Estimated by a model fitted to DFT

Fm-3m AgBr(110) on I-4 ZnAl2Te4(100) by ML-predicted r2SCAN+rVV10 -> ideal work of separation 0.4 J/m^2
Pt(111)/MgTiO3(0001) (ilmenite structure) by ML-predicted r2SCAN+rVV10 (remark: this method failed a lab check: a work of adhesion's change between two substrates) -> ideal work of separation 1 J/m^2
cubic LaPt2(111) grown on cubic Ir(100) by ML-predicted r2SCAN+rVV10 -> ideal work of separation 4.3 J/m^2
CsCl-type ErMg(110) grown on CrB-type NiB(111) by ML-predicted r2SCAN+rVV10 -> ideal work of separation 3.4 J/m^2
Pm-3m HfRu(100) on P63/mmc Tc(0001) by ML-predicted r2SCAN+rVV10 -> ideal work of separation 4.7 J/m^2
cubic BaSnO3(100) grown on cubic AlAs(100) by ML-predicted r2SCAN+rVV10 -> ideal work of separation 2.3 J/m^2
Cmcm SrSn(001) on Fm-3m Cu(100) by ML-predicted r2SCAN+rVV10 -> ideal work of separation 1.7 J/m^2
I4/mcm Ni2B(101) on Pm-3m PdCu3(100) by ML-predicted r2SCAN+rVV10 -> ideal work of separation 3.6 J/m^2
R3m NiS(11-20) on Fm-3m Pb(100) by ML-predicted r2SCAN+rVV10 -> ideal work of separation 1 J/m^2
Fm-3m YH2(110) on F-43m CdSe(110) by ML-predicted r2SCAN+rVV10 (remark: this method failed a lab check: work of separation) -> ideal work of separation 1.1 J/m^2
Cmcm Fe3Al2Si4(010) on Cmcm ScSi(010) by ML-predicted r2SCAN+rVV10 -> ideal work of separation 2.7 J/m^2
I4/mcm Ta5Si3(110) on Cmcm BaZnOS(110) by ML-predicted r2SCAN+rVV10 (remark: this method failed a lab check: work of separation) -> ideal work of separation 2.5 J/m^2
Ru(0001) on LaGaO3(100) (orthorhombic perovskite structure) by ML-predicted r2SCAN+rVV10 (remark: this method failed a lab check: a work of adhesion's change between two substrates) -> ideal work of separation 1.7 J/m^2
tetragonal MoO2(001) grown on polar orthorhombic ZrO2(100) by ML-predicted r2SCAN+rVV10 (remark: this method failed a lab check: work of separation) -> ideal work of separation 3.1 J/m^2
face-centered cubic Au(110) grown on body-centered cubic W(100) by ML-predicted r2SCAN+rVV10 -> ideal work of separation 4 J/m^2
trigonal V6C5(0001) grown on orthorhombic P(010) by ML-predicted r2SCAN+rVV10 (remark: this method failed a lab check: work of separation) -> ideal work of separation 1.9 J/m^2
cubic VFeSb(100) grown on tetragonal Pb2ZrTiO6(110) [perovskite (100)] by ML-predicted r2SCAN+rVV10 -> ideal work of separation 1.6 J/m^2
CaF2-type NiSi2(110) grown on cubic GaP(100) by ML-predicted r2SCAN+rVV10 (remark: this method failed a lab check: work of separation) -> ideal work of separation 1.5 J/m^2
Ba(110)/N-terminated Ta2N(−12−11) (ε-Fe2N structure) by ML-predicted r2SCAN+rVV10 (remark: this method has passed no lab check, and failed one on pairs that react) -> ideal work of separation 1.7 J/m^2
CrSi2-type TaGe2(0001) grown on hexagonal MoSe2(0001) by ML-predicted r2SCAN+rVV10 (remark: this method failed a lab check: work of separation) -> ideal work of separation 0.7 J/m^2
cubic NiAl(110) grown on cubic InP(100) by ML-predicted r2SCAN+rVV10 (remark: this method failed a lab check: work of separation) -> ideal work of separation 2.2 J/m^2
layered hexagonal MgMoN2(0001) grown on rhombohedral NaNO3(0001) by ML-predicted r2SCAN+rVV10 -> ideal work of separation 1.8 J/m^2
monoclinic MoO2(100) grown on tetragonal TiAl3(101) by ML-predicted r2SCAN+rVV10 -> ideal work of separation 2.7 J/m^2
Cd(0001)/TaN(001) (rock salt structure) by ML-predicted r2SCAN+rVV10 (remark: this method has passed no lab check, and failed one on pairs that react) -> ideal work of separation 1.2 J/m^2